Formula  Method  Remark  Result
β-Al0.5In0.25Ga1.25O3/β-Al1.25In0.25Ga0.5O3, pseudomorphic on β-Al0.5Ga1.5O3(−201)  an ML model of a dielectric-dependent hybrid + spin-orbit coupling  this method failed a lab check  conduction band offset E_c(β-Al1.25In0.25Ga0.5O3) − E_c(β-Al0.5In0.25Ga1.25O3) 0.51 eV
KTaO3/LaAl0.5In0.5O3, pseudomorphic on PrScO3(001)  an ML model of a dielectric-dependent hybrid + spin-orbit coupling  this method failed a lab check  conduction band offset E_c(LaAl0.5In0.5O3) − E_c(KTaO3) 2.44 eV
KNbO3/LaAl0.5Y0.5O3, pseudomorphic on La0.5Bi0.5Al0.25In0.75O3(001)  an ML model of a dielectric-dependent hybrid + spin-orbit coupling  this method failed a lab check  conduction band offset E_c(LaAl0.5Y0.5O3) − E_c(KNbO3) 3.63 eV
β-(Al0.75Ga0.25)2O3/β-Al1.25In0.5Ga0.25O3, pseudomorphic on β-AlScO3(001)  an ML model of a dielectric-dependent hybrid + spin-orbit coupling  this method failed a lab check  conduction band offset E_c(β-Al1.25In0.5Ga0.25O3) − E_c(β-Al1.5Ga0.5O3) -1.04 eV
Ba0.5Ca0.5SnO3/La0.5Y0.5ScO3, pseudomorphic on PbSnO3(001)  an ML model of a dielectric-dependent hybrid + spin-orbit coupling  this method failed a lab check  conduction band offset E_c(La0.5Y0.5ScO3) − E_c(Ba0.5Ca0.5SnO3) 3.01 eV
AgTaO3/Ba0.5Sr0.5Sn0.25Ti0.75O3, pseudomorphic on SrZr0.25Hf0.75O3(001)  an ML model of a dielectric-dependent hybrid + spin-orbit coupling  this method failed a lab check  conduction band offset E_c(Ba0.5Sr0.5Sn0.25Ti0.75O3) − E_c(AgTaO3) -0.15 eV
β-(Al0.375Ga0.625)2O3/β-AlGaO3, pseudomorphic on β-Al1.5In0.5O3(001)  an ML model of a dielectric-dependent hybrid + spin-orbit coupling  this method failed a lab check  conduction band offset E_c(β-AlGaO3) − E_c(β-Al0.75Ga1.25O3) 0.27 eV
AgNbO3/Sr0.5Pb0.5HfO3, pseudomorphic on KTaO3(001)  an ML model of a dielectric-dependent hybrid + spin-orbit coupling  this method failed a lab check  conduction band offset E_c(Sr0.5Pb0.5HfO3) − E_c(AgNbO3) 1.71 eV
PbZr0.75Ti0.25O3/PbHfO3, pseudomorphic on SrZr0.25Sn0.75O3(001)  an ML model of a dielectric-dependent hybrid + spin-orbit coupling  this method failed a lab check  conduction band offset E_c(PbHfO3) − E_c(PbZr0.75Ti0.25O3) 0.19 eV
AgNbO3/Sr0.5Ca0.5Sn0.25Ti0.75O3, pseudomorphic on SrTiO3(001)  an ML model of a dielectric-dependent hybrid + spin-orbit coupling  this method failed a lab check  conduction band offset E_c(Sr0.5Ca0.5Sn0.25Ti0.75O3) − E_c(AgNbO3) 0.81 eV
β-(Al0.625Ga0.375)2O3/β-Al0.25In0.25Ga1.5O3, pseudomorphic on β-Al1.25In0.5Ga0.25O3(010)  an ML model of a dielectric-dependent hybrid + spin-orbit coupling  this method failed a lab check  conduction band offset E_c(β-Al0.25In0.25Ga1.5O3) − E_c(β-Al1.25Ga0.75O3) -1.27 eV
LaYO3/Ba0.5Sr0.5ZrO3, pseudomorphic on NaTaO3(001)  an ML model of a dielectric-dependent hybrid + spin-orbit coupling  this method failed a lab check  conduction band offset E_c(Ba0.5Sr0.5ZrO3) − E_c(LaYO3) -1.88 eV
Ba0.5Pb0.5Hf0.25Ti0.75O3/LaAl0.5Sc0.5O3 on BaTiO3(001)  an ML model of a dielectric-dependent hybrid + spin-orbit coupling  this method failed a lab check  conduction band offset E_c(LaAl0.5Sc0.5O3) − E_c(Ba0.5Pb0.5Hf0.25Ti0.75O3) 2.86 eV
SrHfO3/Ba0.5Sr0.5Hf0.75Sn0.25O3, pseudomorphic on SrTiO3(001)  an ML model of a dielectric-dependent hybrid + spin-orbit coupling  this method failed a lab check  conduction band offset E_c(Ba0.5Sr0.5Hf0.75Sn0.25O3) − E_c(SrHfO3) 0.06 eV
β-(In0.25Ga0.75)2O3/β-(Al0.75Ga0.25)2O3, pseudomorphic on β-Ga2O3(010)  an ML model of a dielectric-dependent hybrid + spin-orbit coupling  this method failed a lab check  conduction band offset E_c(β-Al1.5Ga0.5O3) − E_c(β-In0.5Ga1.5O3) 1.95 eV
KNbO3/BaSn0.25Ti0.75O3, pseudomorphic on Y0.5Bi0.5LuO3(001)  an ML model of a dielectric-dependent hybrid + spin-orbit coupling  this method failed a lab check  conduction band offset E_c(BaSn0.25Ti0.75O3) − E_c(KNbO3) 0.40 eV
AgNbO3/PbSn0.75Ti0.25O3, pseudomorphic on KTaO3(001)  an ML model of a dielectric-dependent hybrid + spin-orbit coupling  this method failed a lab check  conduction band offset E_c(PbSn0.75Ti0.25O3) − E_c(AgNbO3) 1.01 eV
LaScO3/Na0.5Ag0.5TaO3, pseudomorphic on PrScO3(001)  an ML model of a dielectric-dependent hybrid + spin-orbit coupling  this method failed a lab check  conduction band offset E_c(Na0.5Ag0.5TaO3) − E_c(LaScO3) -2.26 eV
β-(Al0.375Ga0.625)2O3/β-AlIn0.5Ga0.5O3, pseudomorphic on β-In0.25Ga1.75O3(−201)  an ML model of a dielectric-dependent hybrid + spin-orbit coupling  this method failed a lab check  conduction band offset E_c(β-AlIn0.5Ga0.5O3) − E_c(β-Al0.75Ga1.25O3) -0.15 eV
β-Al0.75In0.5Ga0.75O3/β-Al0.25In0.25Ga1.5O3, pseudomorphic on β-Al1.25In0.5Ga0.25O3(001)  an ML model of a dielectric-dependent hybrid + spin-orbit coupling  this method failed a lab check  conduction band offset E_c(β-Al0.25In0.25Ga1.5O3) − E_c(β-Al0.75In0.5Ga0.75O3) -0.04 eV
Sr0.5Pb0.5Zr0.75Hf0.25O3/YInO3 on LaSc0.25In0.75O3(001)  an ML model of a dielectric-dependent hybrid + spin-orbit coupling  this method failed a lab check  conduction band offset E_c(YInO3) − E_c(Sr0.5Pb0.5Zr0.75Hf0.25O3) -0.14 eV
SrZr0.25Sn0.75O3/K0.5Ag0.5NbO3, pseudomorphic on SrZrO3(001)  an ML model of a dielectric-dependent hybrid + spin-orbit coupling  this method failed a lab check  conduction band offset E_c(K0.5Ag0.5NbO3) − E_c(SrZr0.25Sn0.75O3) -1.62 eV
YInO3/Ba0.5Sr0.5GeO3, pseudomorphic on PbTiO3(001)  an ML model of a dielectric-dependent hybrid + spin-orbit coupling  this method failed a lab check  conduction band offset E_c(Ba0.5Sr0.5GeO3) − E_c(YInO3) -3.25 eV
CaZr0.5Sn0.5O3/LaScO3, pseudomorphic on Ba0.5Sr0.5TiO3(001)  an ML model of a dielectric-dependent hybrid + spin-orbit coupling  this method failed a lab check  conduction band offset E_c(LaScO3) − E_c(CaZr0.5Sn0.5O3) 0.23 eV
β-Al0.75Ga1.25O3/β-Al0.75In0.25GaO3 on β-Al0.5In0.25Ga1.25O3(010)  an ML model of a dielectric-dependent hybrid + spin-orbit coupling  this method failed a lab check  conduction band offset E_c(β-Al0.75In0.25GaO3) − E_c(β-Al0.75Ga1.25O3) -0.24 eV
LaAlO3/YSc0.5Lu0.5O3, pseudomorphic on KNbO3(001)  an ML model of a dielectric-dependent hybrid + spin-orbit coupling  this method failed a lab check  conduction band offset E_c(YSc0.5Lu0.5O3) − E_c(LaAlO3) 1.53 eV
β-Ga2O3/β-(Al0.125Ga0.875)2O3, pseudomorphic on β-In0.25Ga1.75O3(−201)  an ML model of a dielectric-dependent hybrid + spin-orbit coupling  this method failed a lab check  conduction band offset E_c(β-Al0.25Ga1.75O3) − E_c(β-Ga2O3) 0.17 eV
K0.5Ag0.5NbO3/NaTa0.25Sb0.75O3 on PbHfO3(001)  an ML model of a dielectric-dependent hybrid + spin-orbit coupling  this method failed a lab check  conduction band offset E_c(NaTa0.25Sb0.75O3) − E_c(K0.5Ag0.5NbO3) -0.19 eV
PbSn0.75Ti0.25O3/CaHfO3, pseudomorphic on PbZr0.25Sn0.75O3(001)  an ML model of a dielectric-dependent hybrid + spin-orbit coupling  this method failed a lab check  conduction band offset E_c(CaHfO3) − E_c(PbSn0.75Ti0.25O3) 2.25 eV
BiScO3/SrZr0.5Sn0.5O3 on Sr0.5Ca0.5HfO3(001)  an ML model of a dielectric-dependent hybrid + spin-orbit coupling  this method failed a lab check  conduction band offset E_c(SrZr0.5Sn0.5O3) − E_c(BiScO3) 1.95 eV
β-Al0.75In0.5Ga0.75O3/β-Al1.25In0.5Ga0.25O3, pseudomorphic on β-Al0.75In0.25GaO3(−201)  an ML model of a dielectric-dependent hybrid + spin-orbit coupling  this method failed a lab check  conduction band offset E_c(β-Al1.25In0.5Ga0.25O3) − E_c(β-Al0.75In0.5Ga0.75O3) 0.43 eV
BaSnO3/Sr0.5Pb0.5Hf0.75Ti0.25O3, pseudomorphic on SrTiO3(001)  an ML model of a dielectric-dependent hybrid + spin-orbit coupling  this method failed a lab check  conduction band offset E_c(Sr0.5Pb0.5Hf0.75Ti0.25O3) − E_c(BaSnO3) 1.38 eV